Estimates, from a fitted model

Columns: ML-estimated bandgap [eV]; ML-estimated thermal conductivity [W/(m K)]; ML-estimated atomic volume [Å³]; ML-estimated melting point [K]
Ti0.6Zr0.4O2 is 3.55 3.60 11.1 2176
In0.02Sc0.98V3O9 (C2/c) is 2.77 3.17 15.4 1242
Ca2.9Sr0.1WO6 is 3.68 2.45 13.0 2419
HBrO3 is 5.10 1.47 13.0 366
KGeAs is 0.88 2.20 27 924
Sr0.4Mg0.6Ga2O4 (Fd-3m, cubic) is 4.77 4.31 11.8 1883
ScTaNi2O6 is 3.21 5.0 10.7 2238
NdBaCuS3 (Pnma, orthorhombic) is 2.21 1.12 24 1557
Mn3PBrO4 is 4.28 2.11 15.0 1419
BaFe2As0.06P1.94 is 0.43 3.82 18.4 1672
Hg3Br0.8Te2Cl1.2 is 2.43 0.284 30 705
BaSi0.94Ge0.06N2 is 3.92 4.52 15.1 1865
Sr2Pd0.4Ti0.6O3F2 is 2.31 1.68 13.9 1629
Al0.83Ga0.17P is 2.46 23.8 20 2097
Ba7Zr2Ta4SeS20 is 1.33 0.61 25 1624
NdYO3 is 5.39 2.53 14.7 2451
Mg0.8Hg0.2S is 2.98 2.31 23 1529
LiAl0.12Ga0.88O2 (Pna21, orthorhombic) is 5.70 10.4 10.7 1754
PbBO2I is 3.40 1.14 20 951
MnAsSe3 is 1.58 3.41 24 912
AgBiSe1.2S0.396O0.004Te0.4 is 0.41 0.283 26 992
Eu6BiAl3S12 is 1.78 1.13 24 1586
In2MnSe5Sn is 1.20 0.94 26 1051
Sr0.5Pb0.5S is 1.95 1.35 27 1571
Zn2Y3Sb3O14 is 4.26 2.51 12.1 1872
Ag2MgGeSe4 (R3c) is 1.77 0.434 25 1052
NbNSe is 0.97 9.7 17.2 1659
Sr2ZnB2O6 is 5.51 2.14 11.7 1434
TiSr0.15Ni0.85W0.028O3 is 2.28 3.44 10.1 1910
ordered GeS0.5Te0.5 is 0.85 1.02 24 835
CsHf1.35W0.65O6 is 3.55 1.58 15.7 1872
Bi8Rb2S13 is 1.06 0.63 27 1023